Machine-learning estimates, not calculations

compound	method	remark	ideal work of separation (W_sep) [J/m²]
hexagonal CdS(112̄0) grown on triclinic Ca₂V₂O₇(100)	ML-estimated r2SCAN+rVV10	-	0.73
cubic SrHg(111) grown on cubic Pd(110)	ML-estimated r2SCAN+rVV10	-	2.88
tetragonal Mo₃B₂(201) grown on cubic ZnSe₂(110)	ML-estimated r2SCAN+rVV10	this method failed a lab check: work of separation	2.75
trigonal Ta₂C(0001) grown on cubic SnF₃(111)	ML-estimated r2SCAN+rVV10	this method failed a lab check: work of separation	1.71
rhombohedral PdCoO₂(0001) grown on tetragonal AcOCl(001)	ML-estimated r2SCAN+rVV10	this method failed a lab check: work of separation	1.23
orthorhombic TiB(101) grown on tetragonal Ta₂Ni(101)	ML-estimated r2SCAN+rVV10	-	5.2
P4/mmm MnIr(110) on R-3c Al2O3(11-23)	ML-estimated r2SCAN+rVV10	this method failed a lab check: work of separation	2.14
tetragonal Ti₄O₅(001) grown on cubic MgSe₂(100)	ML-estimated r2SCAN+rVV10	this method failed a lab check: work of separation	1.34